Crystal & Method & Density ρ [g/cm3] \\
\hline
amorphous Al7Ge7Te86 & an ML model of a learned potential & 5.5 \\
amorphous As48Sb8S44 & an ML model of a learned potential & 3.6 \\
amorphous Si0.84Sr0.16O1.84 & an ML model of a learned potential & 2.6 \\
amorphous Ta0.44La0.36Si0.2OxNy (N/(N+O) = 0.4) & an ML model of a learned potential & 6.1 \\
amorphous silicon scandium yttrium oxide (Sc/(Si+Sc+Y) = 0.38, Y/(Si+Sc+Y) = 0.13) & an ML model of a learned potential & 3.2 \\
amorphous Y0.53Si0.25Ta0.22O1.845 & an ML model of a learned potential & 5.3 \\
amorphous Si38Al29Mg25Y8 oxynitride with 28% N & an ML model of a learned potential & 3.1 \\
amorphous Sc71Si29 oxynitride with 20% N & an ML model of a learned potential & 3.5 \\
amorphous As18Ge17Se49Te16 & an ML model of a learned potential & 4.4 \\
amorphous Si0.58Ta0.28Y0.14OxNy (N/(N+O) = 0.27) & an ML model of a learned potential & 4.6 \\
amorphous La0.51Si0.32Sc0.17OxNy (N/(N+O) = 0.31) & an ML model of a learned potential & 5.0 \\
amorphous Ge8Se75Si17 & an ML model of a learned potential & 3.5 \\
amorphous Si92Sc8 oxynitride with 32% N & an ML model of a learned potential & 2.6 \\
amorphous Sb54Se46 & an ML model of a learned potential & 5.5 \\
amorphous La0.6Al0.27Si0.13O1.565 & an ML model of a learned potential & 5.1 \\
amorphous As20S24Sb33Se23 & an ML model of a learned potential & 4.6 \\
amorphous Ge37Sb14Se32Te17 & an ML model of a learned potential & 5.1 \\
amorphous S71Sr29 oxynitride with 29% N & an ML model of a learned potential & 3.6 \\
amorphous Si0.86Mg0.09Al0.05O1.885 & an ML model of a learned potential & 2.2 \\
amorphous Al92Mg5Ta3 oxynitride with 34% N & an ML model of a learned potential & 3.3 \\
amorphous Si0.75Ti0.25OxNy (N/(N+O) = 0.22) & an ML model of a learned potential & 2.7 \\
amorphous Ge40Sb6S54 & an ML model of a learned potential & 3.5 \\
amorphous Si0.66Sc0.28Mg0.06O1.8 & an ML model of a learned potential & 2.6 \\
amorphous Ge17Sb22Se6Si22Te33 & an ML model of a learned potential & 4.9 \\
amorphous Si0.63La0.37OxNy (N/(N+O) = 0.19) & an ML model of a learned potential & 4.2 \\
amorphous Si0.69Ge0.25Sr0.06OxNy (N/(N+O) = 0.06) & an ML model of a learned potential & 2.7 \\
amorphous Sr0.55Si0.36Al0.09O1.405 & an ML model of a learned potential & 3.7 \\
amorphous Mg0.53Sr0.31Si0.16O1.16 & an ML model of a learned potential & 3.5 \\
amorphous Al48Y35As12La5 oxide & an ML model of a learned potential & 4.1 \\
amorphous Y58Sb42 oxynitride with 27% N & an ML model of a learned potential & 5.1 \\
amorphous Sr61Ga39 oxide & an ML model of a learned potential & 4.3 \\
amorphous As26Ge12Se54Si8 & an ML model of a learned potential & 4.0 \\